Surrogate-model predictions for materials that may not exist (not calculations).

| crystal | method | predicted second layer's gap [eV] |
|---|---|---|
| AlAs0.625P0.375/Ge on GaAs(001) | ML-HSE06 + spin-orbit coupling | 0.73 |
| junction between InxAl1−xAs (x = 0.875) and Hg0.1875Zn0.375Mg0.4375S0.4375Se0.5625 on Ge(110) | ML-HSE06 + spin-orbit coupling | 2.35 |
| junction between In0.25Al0.75As0.4375Sb0.5625 and AlxGa1−xSb (x = 0.4375) on InP(001) | ML-HSE06 + spin-orbit coupling | 0.92 |
| In0.25Ga0.75As/AlP on AlAs0.3125P0.6875(001) | ML-HSE06 + spin-orbit coupling | 2.10 |
| In0.75Ga0.25As/In0.6875Ga0.3125P on GaP0.375Sb0.625(110) | ML-HSE06 + spin-orbit coupling | 1.30 |
| junction between Si1−xGex (x = 0.40625) and Al0.125Ga0.875As0.8125Sb0.1875 on GaAs(001) | ML-HSE06 + spin-orbit coupling | 1.14 |
| junction between In0.0625Al0.0625Ga0.875P and In0.625Al0.25Ga0.125As0.25P0.75 on GaAs0.6875P0.3125(001) | ML-HSE06 + spin-orbit coupling | 1.80 |
| junction between In0.1875Al0.0625Ga0.75As and InxGa1−xAs (x = 0.75) on Ge(110) | ML-HSE06 + spin-orbit coupling | 0.491 |
| junction between GaAs and InxAl1−xAs (x = 0.3125) on InP(001) | ML-HSE06 + spin-orbit coupling | 1.72 |
| junction between HgxMg1−xTe (x = 0.25) and InxAl1−xP (x = 0.5625) on InAs(110) | ML-HSE06 + spin-orbit coupling | 1.12 |
| junction between In0.1875Al0.0625Ga0.75As and In0.1875Ga0.8125As0.75P0.25 on GaAs(001) | ML-HSE06 + spin-orbit coupling | 1.31 |
| Si0.09375Ge0.90625/GaAs0.6875Sb0.3125 on InP(110) | ML-HSE06 + spin-orbit coupling | 0.565 |